Machine-learning estimates, not calculations

With ML-estimated HSE06, we obtain for the S_O-W_Hf pair in polar orthorhombic HfO2 (remark: shallow levels aren't counted) a ε(-5/-6) referenced to the valence band edge of 5.9 eV.
With ML-estimated HSE06, we obtain for F substituting for O immediately neighbouring Zn occupying one O site in wurtzite ZnO [P63mc] (remark: shallow levels aren't counted) a transition level above valence band (+5/+3) of 0.48 eV.
With ML-HSE06, we obtain for the C_i-O_i complex in m-ZrO2 (remark: shallow levels aren't counted) a transition level for +4/+2 relative to the VBM of 1.32 eV.